LaScIr4 (F-43m) / ML-r²SCAN / reflectance (450 nm): 65.0 %
Lu<sub>3</sub>Ir<sub>7</sub>As<sub>2</sub> (R-3m) / ML-r²SCAN / reflectance (450 nm): 57.6 %
Zr<sub>2</sub>Pd<sub>3</sub>Pt<sub>3</sub> (Pm-3m) / ML-r²SCAN / reflectance (450 nm): 63.7 %
Ti2Co3Ni4SnRh5 (Pbam) / ML-r²SCAN / reflectance (450 nm): 62.8 %
Y<sub>2</sub>CaPt<sub>4</sub>Ga<sub>3</sub> (P-4m2) / ML-r²SCAN / reflectance (450 nm): 42.3 %
NbRuRhIr (Pmmm) / ML-r²SCAN / reflectance (450 nm): 67.2 %
Sc2PdGe (P21/m) / ML-r²SCAN / reflectance (450 nm): 44.0 %
Dy6Al4SnGe (P21/c) / ML-r²SCAN / reflectance (450 nm): 47.0 %
Sr<sub>4</sub>Ca<sub>2</sub>Nb<sub>3</sub>Cr<sub>3</sub>N<sub>12</sub> (C2/m) / ML-r²SCAN / reflectance (450 nm): 30.6 %
Mn<sub>3</sub>Zn (Cmcm) / ML-r²SCAN / reflectance (450 nm): 45.5 %
La<sub>5</sub>Tb<sub>5</sub>Si<sub>6</sub>C<sub>2</sub> (P6<sub>3</sub>/mcm) / ML-r²SCAN / reflectance (450 nm): 44.7 %
LaMg7 (P63/m) / ML-r²SCAN / reflectance (450 nm): 72.1 %
Sr<sub>8</sub>PtSb<sub>2</sub> (C2/m) / ML-r²SCAN / reflectance (450 nm): 33.9 %
ordered Sr<sub>0.75</sub>Ca<sub>0.25</sub>ZnCu<sub>2</sub> (P-43m) / ML-r²SCAN / reflectance (450 nm): 56.4 %
VNiCuIn (F-43m) / ML-r²SCAN / reflectance (450 nm): 48.0 %
ordered PtCo<sub>2</sub>Sn<sub>0.5</sub>Ge<sub>1.5</sub> (P-4m2) / ML-r²SCAN / reflectance (450 nm): 46.3 %